Surrogate-model predictions

{"compound": "alpha-quartz silicon dioxide", "space_group": "P3221", "system": "complex formed by substitutional nitrogen on the oxygen site and substitutional copper on the silicon site", "method": "estimated HSE", "pairing energy ((Cu_Si-N_O)^{0} formed from Cu_Si^{0} + N_O^{0}, energy cost of separating the pair) [eV]": 3.2}
{"compound": "gallium(III) nitride (GaN)", "system": "complex formed by an interstitial iron atom and substitutional carbon on the nitrogen site", "method": "estimated HSE", "pairing energy ((C_N-Fe_i)^{+1} formed from C_N^{-1} + Fe_i^{+2}, energy cost of separating the pair) [eV]": 1.94}
{"compound": "cuprite (dicopper oxide)", "system": "complex formed by substitutional sulfur on the oxygen site and substitutional boron on the copper site", "method": "estimated HSE", "pairing energy (neutral defects, energy cost of separating the pair) [eV]": 0.5}
{"compound": "rutile (titania)", "system": "complex formed by substitutional silicon on the titanium site and substitutional silicon on the titanium site", "method": "ML-estimated HSE", "pairing energy ((Si_Ti-Si_Ti)^{0} formed from Si_Ti^{0} + Si_Ti^{0}, energy cost of separating the pair) [eV]": 0.1}
{"compound": "aluminum nitride (AlN)", "system": "complex formed by a nitrogen vacancy and substitutional arsenic on the aluminum site", "method": "ML-estimated HSE", "pairing energy ((As_Al-V_N)^{-3} formed from As_Al^{-2} + V_N^{-1}, energy cost of separating the pair) [eV]": 3.04}
{"compound": "cubic carbon (C)", "space_group": "Fd-3m", "system": "complex formed by an interstitial nickel atom and a substitutional nitrogen impurity", "method": "ML-predicted HSE", "pairing energy (neutral defects, energy cost of separating the pair) [eV]": 2.05}
{"compound": "bixbyite indium sesquioxide", "system": "complex formed by substitutional molybdenum on the indium site and substitutional potassium on the indium site", "method": "ML-predicted HSE", "pairing energy (neutral defects, energy cost of separating the pair) [eV]": 4.72}
{"compound": "α-Al2O3", "space_group": "R-3c", "system": "Na on Al's site next to interstitial H", "method": "ML-HSE", "pairing energy ((Na_Al-H_i)^{-1} formed from Na_Al^{-2} + H_i^{+1}, energy cost of separating the pair) [eV]": 1.58}
{"compound": "α-quartz germanium oxide", "space_group": "P3121", "system": "complex formed by an interstitial copper atom and substitutional titanium on the germanium site", "method": "estimated HSE", "pairing energy (n-type limit, EF = Ec, energy cost of separating the pair) [eV]": 0.53}
{"compound": "monoclinic IGZO (InGaZnO4)", "space_group": "P2/m", "system": "complex formed by substitutional magnesium on the indium site and substitutional aluminum on the gallium site, ordered alloy phase", "method": "surrogate HSE", "pairing energy ((Al_Ga-Mg_In)^{-1} formed from Al_Ga^{0} + Mg_In^{-1}, energy cost of separating the pair) [eV]": 0}
{"compound": "germanium (Ge)", "system": "complex formed by an interstitial iron atom and a substitutional tellurium impurity", "method": "ML-estimated HSE", "pairing energy (neutral defects, energy cost of separating the pair) [eV]": 0.17}
{"compound": "3C-silicon carbide", "space_group": "F-43m", "system": "complex formed by substitutional gallium on the silicon site and a carbon-on-silicon antisite", "method": "ML-estimated HSE", "pairing energy ((C_Si-Ga_Si)^{0} formed from C_Si^{0} + Ga_Si^{0}, energy cost of separating the pair) [eV]": 0.25}
{"compound": "HfO2", "space_group": "Pca21", "system": "Al on Hf's site next to P on O's site", "method": "estimated HSE", "pairing energy (neutral defects, energy cost of separating the pair) [eV]": 3.03}
{"compound": "MgO", "space_group": "Fm-3m", "system": "Ni on Mg's site next to Sc on Mg's site", "method": "surrogate HSE", "pairing energy ((Ni_Mg-Sc_Mg)^{0} formed from Ni_Mg^{-1} + Sc_Mg^{+1}, energy cost of separating the pair) [eV]": 0.55}
{"compound": "monoclinic zirconium oxide", "system": "complex formed by an interstitial beryllium atom and substitutional chlorine on the oxygen site", "method": "ML-predicted HSE", "pairing energy ((Cl_O-Be_i)^{+5} formed from Cl_O^{+3} + Be_i^{+2}, energy cost of separating the pair) [eV]": -0.76}
{"compound": "h-BN", "space_group": "P63/mmc", "system": "Ge on B's site next to Se on N's site", "method": "ML-HSE", "pairing energy ((Ge_B-Se_N)^{+2} formed from Ge_B^{+1} + Se_N^{+1}, energy cost of separating the pair) [eV]": -1.37}
{"compound": "α-beryllia", "system": "complex formed by substitutional niobium on the beryllium site and substitutional lithium on the beryllium site", "method": "ML-predicted HSE", "pairing energy ((Li_Be-Nb_Be)^{-1} formed from Li_Be^{-1} + Nb_Be^{0}, energy cost of separating the pair) [eV]": 0.29}
{"compound": "zinc-blende SiGe", "system": "complex formed by an interstitial hydrogen atom and substitutional scandium on the germanium site, ordered alloy phase", "method": "ML-HSE", "pairing energy (neutral defects, energy cost of separating the pair) [eV]": 1.7}
{"compound": "gallium(III) phosphide (GaP)", "system": "complex formed by an interstitial iron atom and a gallium vacancy", "method": "ML-estimated HSE", "pairing energy ((V_Ga-Fe_i)^{0} formed from V_Ga^{-1} + Fe_i^{+1}, energy cost of separating the pair) [eV]": 1.58}
{"compound": "hexagonal La2O3", "space_group": "P-3m1", "system": "C on La's site next to Mg on La's site", "method": "ML-estimated HSE", "pairing energy ((C_La-Mg_La)^{+1} formed from C_La^{+1} + Mg_La^{0}, energy cost of separating the pair) [eV]": 0.76}
{"compound": "cubic calcium fluoride (CaF2)", "space_group": "Fm-3m", "system": "complex formed by substitutional yttrium on the calcium site and substitutional indium on the calcium site", "method": "estimated HSE", "pairing energy (neutral defects, energy cost of separating the pair) [eV]": 1.97}
{"compound": "2H-tungsten diselenide", "space_group": "P63/mmc", "system": "complex formed by substitutional sulfur on the selenium site and substitutional silver on the tungsten site", "method": "ML-estimated HSE", "pairing energy (p-type limit, EF = Ev, energy cost of separating the pair) [eV]": 0.24}
{"compound": "monoclinic HZO (HfZrO4)", "space_group": "Pc", "system": "complex formed by substitutional lithium on the zirconium site and substitutional lithium on the zirconium site, ordered alloy phase", "method": "ML-predicted HSE", "pairing energy ((Li_Zr-Li_Zr)^{-2} formed from Li_Zr^{-1} + Li_Zr^{-1}, energy cost of separating the pair) [eV]": 1.46}
{"compound": "wurtzite ZnO", "space_group": "P63mc", "system": "Be on Zn's site next to Ga on Zn's site", "method": "ML-estimated HSE", "pairing energy ((Be_Zn-Ga_Zn)^{+1} formed from Be_Zn^{0} + Ga_Zn^{+1}, energy cost of separating the pair) [eV]": -0.01}